Estimates, from a fitted model

For each compound: ML-estimated Debye θ [K]; ML-estimated bulk modulus [GPa]
Fe<sub>6</sub>Ni<sub>2</sub>GeO<sub>13</sub> 560 190
LuNi<sub>2</sub>Si<sub>2</sub>C 370 160
YCu<sub>3.8</sub>Ga<sub>8.2</sub> 367 100
TaTiSb (space group F-43m) 275 130
GaV<sub>0.92</sub>Ta<sub>0.08</sub> 432 150
Na<sub>0.5</sub>Li<sub>0.5</sub> 216 9
cubic HfSn<sub>3</sub> (space group #221) 203 79
Ba2Cu6P5 293 75
Li3Cr4TeSe10 241 46
EuPt<sub>2</sub>Bi<sub>2</sub> 139 90
tetragonal Pr<sub>0.75</sub>Gd<sub>0.25</sub>SiIr (space group #129) 253 140
Bi2 Cu2 O4 S2 Sm1 251 67
DyZn<sub>3</sub>In<sub>2</sub> 266 72
LaFeTe<sub>2</sub>AsO<sub>5</sub> 273 59
Re<sub>7</sub>O<sub>3</sub> 394 350
GeMn<sub>2</sub>Ru 344 140
KGaS<sub>2</sub> 249 31
CeWC<sub>2</sub> 359 190
cubic NbInSi<sub>2</sub> (space group #225) 358 130
Ru0.75Cr0.25 489 260
TeCu<sub>0.97</sub>F<sub>0.02</sub>Sb<sub>1.98</sub> 193 43
SeF<sub>4</sub> 184 11
GePPt 394 180
AgTe<sub>2</sub> 167 47
LuV<sub>2</sub> 207 90
Ba0.3Sr0.7NiS2 308 47
YNi<sub>2</sub>Al<sub>3</sub> 490 120
Sr4MgDy4H6C2O18 389 80
Te<sub>0.6</sub>Zr<sub>1.55</sub>Ir<sub>5</sub>B<sub>2</sub> 303 250
Br<sub>4</sub>CsY 128 13
Tb<sub>2</sub>FeSe<sub>4</sub> 226 63
cubic MnTeCo<sub>2</sub> (space group #225) 306 140